Approximate values from a learned model for real and hypothetical materials

ML-r2SCAN gives the (100) facet of CuLaGaO<sub>4</sub> (P4/nmm) (from the bulk band edges) an IP of 5.49 eV.

ML-HSE06 predicts that the (10-1) facet of Er<sub>2</sub>O<sub>2</sub>S (P-1) (from the bulk band edges) (remark: 4f levels left out) has an IP of 6.10 eV.

ML-r2SCAN predicts that the (011) facet of AlSbO<sub>4</sub> (P2/c) (from the bulk band edges) has an IP of 7.83 eV.

ML-HSE06 predicts that the (11-20) facet of Mg<sub>6</sub>YAl(BO<sub>3</sub>)<sub>6</sub> (R-3) (from the bulk band edges) has an IP of 6.87 eV.